| formula | theory | remark | Φm,eff [eV] |
|---|---|---|---|
| amorphous zirconia/WMn interface | ML-DFT-r2SCAN | a learned potential made the glass; this method failed a lab check | 4.12 |